According to ML-r2SCAN with HSE06 band edges, HfNi2Ga on GaN(000-1) (remark: this method failed a lab check) has an electron barrier of 1.1 eV. According to ML-DD-RSH-CAM, Sb-site Ca in Zr$_{2}$Pt$_{2}$GaSb (I$\bar{4}$2d) (remark: further charges may be stable) has a transition level above valence band (0/-1) of 0.1 eV. At the ML-r2SCAN+rVV10 level, melt-quenched amorphous As$_{43}$Sb$_{24}$Se$_{33}$ (at.%) (remark: a learned potential made the glass) shows a formation energy of 0.0 eV/atom. At the ML model of the study of a defect (r2SCAN+rVV10, against HSE06's band edges) level, Sn-site Hf in MgIn$_{2}$SnAs$_{4}$ (I$\bar{4}$2m) (remark: further charges may be stable) shows a defect's formation energy in mid-gap, under the growth that favours it of 1.3 eV.